compound	symmetry	case	method	remark	formation energy ΔE_f with the Fermi level at the center of the bandgap [eV]
ordered GeTe0.875Se0.125	R3m, rhombohedral	N_{Te} defect, in the growth that favours it most	ML-r2SCAN+rVV10 with HSE06 band edges	further charges may be stable	2.10